Approximate values from a learned model for known or invented materials (not simulated directly):

When Ta8Al8Si8Mo7W in P4mm is calculated with ML-DFT (r2SCAN), the incompressibility is 203 GPa.